Surrogate-model predictions

LuS(100) (Fm-3m) grown on SrO2(001) (I4/mmm) / estimated r2SCAN+rVV10 (remark: this method failed a lab check: work of separation) / work of separation: 2.9 J/m²
Mo(110)/CoSi2(110) interface / estimated r2SCAN+rVV10 (remark: this method has passed no lab check, and failed one on pairs that react) / work of separation: 4.4 J/m²
Cs2Se3(110) (Cmc21) grown on KDyS2(0001) (R-3m) / estimated r2SCAN+rVV10 / work of separation: 0.4 J/m²
Pm-3m TiRu(100) on Pm-3n Nb3Pt(111) / estimated r2SCAN+rVV10 / work of separation: 4.7 J/m²
C2/m NbAs2(10-1) on P63/mmc Hf3Al3C5(0001) / estimated r2SCAN+rVV10 / work of separation: 2.5 J/m²
AuSn(0001) (P63/mmc) grown on PdHg(110) (P4/mmm) / estimated r2SCAN+rVV10 / work of separation: 1.9 J/m²
Ta(110) (Im-3m) grown on Ga2AsP(112) (P-4m2) [zincblende (110)] / estimated r2SCAN+rVV10 (remark: this method failed a lab check: work of separation) / work of separation: 2.8 J/m²
PtSn(10-10) (P63/mmc) grown on Cr2AlC(10-10) (P63/mmc) / estimated r2SCAN+rVV10 / work of separation: 1.6 J/m²
Cmcm SrSn(001) on Fm-3m PmPo(100) / estimated r2SCAN+rVV10 / work of separation: 0.9 J/m²
BaMoO3(110) (Pm-3m) grown on CaSnO3(10-14) (R-3) / estimated r2SCAN+rVV10 (remark: this method failed a lab check: work of separation) / work of separation: 1.8 J/m²
Pm-3m ZrRh3(100) on P63/mmc Hf(0001) / estimated r2SCAN+rVV10 / work of separation: 6.2 J/m²
NiSi(011) (Pnma) grown on TbN(100) (Fm-3m) / estimated r2SCAN+rVV10 (remark: this method failed a lab check: work of separation) / work of separation: 2.2 J/m²
PrH2(111) (Fm-3m) grown on Fe3Si(100) (Fm-3m) / estimated r2SCAN+rVV10 / work of separation: 2.4 J/m²
Zr(0001)/N-terminated Ti3AlN(111) interface / estimated r2SCAN+rVV10 (remark: this method has passed no lab check, and failed one on pairs that react) / work of separation: 4.1 J/m²
I4/mmm BaO2(001) on I-4 Cu2ZnGeTe4(001) / estimated r2SCAN+rVV10 / work of separation: 0.7 J/m²
FeNi3(111) (Pm-3m) grown on Ba5Nb4O15(0001) (P-3m1) / estimated r2SCAN+rVV10 (remark: this method failed a lab check: work of separation) / work of separation: 0.7 J/m²